# Output of a DFT surrogate for known or invented materials

ML-DFT (r2SCAN) gives YCu2Ga5 (space group Immm, No. 71) a formation energy of -0.31 eV per atom. ML-DFT (r2SCAN) gives MoAl5 on c-BN(001) an interfacial energy σ of 2.70 J m-2. ML-r2SCANh predicts that K12Ir11AsS24 (space group P-3m1, No. 164) has a predicted electronic band gap of 1.75 eV. ML-r2SCAN+rVV10 with HSE06 band edges predicts that a P42/mnm SnO2(100)/P42/mnm MnO2(110) heterostructure, lattice match 2 has a hole barrier from SnO2 into MnO2 of -0.60 eV. ML-r2SCAN+rVV10 predicts that Pb2Sb2S5 (2L) (remark: this method failed a lab check) has a separation energy per unit area of 0.297 J m-2. ML-HSE06 + spin-orbit coupling predicts that the GaN/In0.1875Al0.5Ga0.3125N heterojunction (substrate: ZnO(0001)) (remark: this method failed a lab check) has an electron barrier from GaN into In0.1875Al0.5Ga0.3125N of 0.08 eV. ML-DFT (r2SCAN) gives Li5Y2Np2F19 (space group P1, No. 1) a formation energy of -3.84 eV per atom. ML-DFT (r2SCAN) gives NbSi3 (space group Pm-3m, No. 221) a mean linear CTE at 300 K of 10.7 ×10⁻⁶ K⁻¹. ML-hybrid DFT (HSE06) predicts that neutral V_S in Li2CdSnS4 (space group Pmn21, No. 31) (S-rich) has a formation energy E_f of 1.96 eV. ML-r2SCAN with HSE06 band edges gives VRh on AlN(0001) (remark: this method failed a lab check) an n-type barrier height of 3.03 eV. an ML model of a learned potential predicts that amorphous As41Y37Al22 oxide has a density of 4.23 g/cm3. ML-hybrid DFT (HSE06) gives CuGeSbTeO2 (space group R3m) a predicted electronic band gap of 0.35 eV. ML-hybrid DFT (HSE06) predicts that Mo4Te3 (space group Pmm2, No. 25) has a predicted electronic band gap of 0.00 eV. ML-r2SCANh gives LiTa(LaO3)2 (space group R-3) a predicted electronic band gap of 5.47 eV. ML-DFT (r2SCAN) gives the 6H-SiC(0001)/Ta3Sn interface an interfacial energy σ of 1.58 J m-2. ML-BEEF-vdW, on RPBE's structures predicts that the (100) surface of TaSi2 (space group Fddd) has an E_ads(O) from BEEF-vdW of -1.36 eV.